Predictions of a model fitted to DFT for real and hypothetical materials (not simulated directly)

We ran ML-DFT-r2SCAN on AlAs<sub>2</sub>CdNa<sub>3</sub>Se<sub>4</sub> (P-1) and found that its effective mass of holes in the c direction is 0.89 m0. We ran ML-r2SCAN+rVV10 on AgIn<sub>3</sub>P<sub>2</sub>Se<sub>2</sub> (P-4m2) and found that its effective mass of holes in the c direction is 1.28 m0. When AgAl<sub>2</sub>S<sub>7</sub>Sr<sub>2</sub>Y (P1) is calculated with ML-DFT-r2SCAN, the effective mass of holes in the c direction is 1.54 m0. When RbAgSeO4 (I-4) is calculated with ML-DFT-r2SCAN, the effective mass of holes in the c direction is 8.0 m0. We ran ML-r2SCAN+rVV10 on BrMgS<sub>2</sub>Sb (C2/m) and found that its effective mass of holes in the c direction is 2.08 m0. We ran ML-DFT-r2SCAN on Th2Nb6O19 (P63/mcm) and found that its effective mass of holes in the c direction is 4.0 m0. When BaMgN<sub>4</sub>NaRe (P-1) is calculated with ML-DFT-r2SCAN, the effective mass of holes in the c direction is 3.9 m0. We ran ML-r2SCAN+rVV10 on LiNa<sub>2</sub>NpS<sub>4</sub> (P2/m) and found that its effective mass of holes in the c direction is 4.3 m0. We ran ML-r2SCAN+U+rVV10 on TlMnSrBr5 (C2/c) and found that its effective mass of holes in the c direction is 2.68 m0. When NaMnVCl6 (P-31c) is calculated with ML-r2SCAN+U, the effective mass of holes in the c direction is 7.9 m0. We ran ML-DFT-r2SCAN on AgCsKO<sub>4</sub>P (Pnma) and found that its effective mass of holes in the c direction is 5.5 m0. We ran ML-DFT-r2SCAN on La<sub>2</sub>O<sub>3</sub> (C2) and found that its effective mass of holes in the c direction is 4.3 m0. When CuPPbS<sub>3</sub> (Pmn2<sub>1</sub>) is calculated with ML-DFT-r2SCAN, the effective mass of holes in the c direction is 1.49 m0. When As<sub>2</sub>Ir<sub>2</sub>Li<sub>3</sub>Rb<sub>3</sub>S<sub>5</sub> (F222) is calculated with ML-r2SCAN+rVV10, the effective mass of holes in the c direction is 4.5 m0. When Ga<sub>2</sub>S<sub>2</sub>Se<sub>2</sub>Sr (Cccm) is calculated with ML-r2SCAN+rVV10, the effective mass of holes in the c direction is 1.14 m0. We ran ML-r2SCAN+U on Hf<sub>4</sub>O<sub>24</sub>P<sub>6</sub>Zn (R-3) and found that its effective mass of holes in the c direction is 7.5 m0. We ran ML-DFT-r2SCAN on Nb<sub>3</sub>O<sub>24</sub>S<sub>6</sub>Si (R3) and found that its effective mass of holes in the c direction is 11.4 m0. When Ba<sub>2</sub>C<sub>2</sub>F<sub>3</sub>LaO<sub>6</sub> (Cm) is calculated with ML-DFT-r2SCAN, the effective mass of holes in the c direction is 6.3 m0. When Ag<sub>2</sub>F<sub>2</sub>O<sub>6</sub>Se<sub>2</sub>Sn (Cmce) is calculated with ML-DFT-r2SCAN, the effective mass of holes in the c direction is 4.2 m0. When Cs<sub>2</sub>O<sub>7</sub>W<sub>2</sub> (P2<sub>1</sub>/c) is calculated with ML-DFT-r2SCAN, the effective mass of holes in the c direction is 6.1 m0. We ran ML-r2SCAN+rVV10 on Cs2TlYI6 (P21/c) and found that its effective mass of holes in the c direction is 1.35 m0. We ran ML-DFT-r2SCAN on CdSnAs2 (I-42d) and found that its effective mass of holes in the c direction is 0.255 m0. We ran ML-DFT-r2SCAN on Bi<sub>3</sub>NaO<sub>10</sub>V<sub>2</sub> (C2/m) and found that its effective mass of holes in the c direction is 2.33 m0. When BaClO<sub>3</sub>V (Pnma) is calculated with ML-DFT-r2SCAN, the effective mass of holes in the c direction is 6.3 m0. When HoO<sub>6</sub>Sr<sub>2</sub>Ta (I4/m) is calculated with ML-DFT-r2SCAN, the effective mass of holes in the c direction is 2.46 m0. We ran ML-r2SCAN+rVV10 on BiCs<sub>2</sub>Na (C2/m) and found that its effective mass of holes in the c direction is 3.4 m0. When Rb2LiAsS4 (Fddd) is calculated with ML-r2SCAN+rVV10, the effective mass of holes in the c direction is 6.1 m0. When AcIMgSi (R-3m) is calculated with ML-r2SCAN+rVV10, the effective mass of holes in the c direction is 19.5 m0. When ClInO<sub>4</sub>Sb<sub>2</sub> (P4/mmm) is calculated with ML-DFT-r2SCAN, the effective mass of holes in the c direction is 1.13 m0. We ran ML-r2SCAN+rVV10 on Al<sub>5</sub>La<sub>9</sub>S<sub>21</sub> (R3) and found that its effective mass of holes in the c direction is 1.51 m0. We ran ML-DFT-r2SCAN on BeLa<sub>2</sub>O<sub>5</sub>Sr (P2<sub>1</sub>/c) and found that its effective mass of holes in the c direction is 2.06 m0. When Cl<sub>2</sub>CsH<sub>4</sub>N (I4<sub>1</sub>/amd) is calculated with ML-DFT-r2SCAN, the effective mass of holes in the c direction is 5.0 m0.